# Machine-learning estimates for possibly hypothetical materials (not calculations)

ML-r2SCAN meta-GGA predicts that crystalline NbPd on amorphous HfO2 with 4.5 O/nm² between them (remark: a learned potential made the glass; this method failed a lab check) has an effective work function of 4.29 eV.
ML-r2SCAN meta-GGA predicts that the Al3Pd–a-ZrO2 interface (remark: a learned potential made the glass; this method failed a lab check) has an effective work function of 3.62 eV.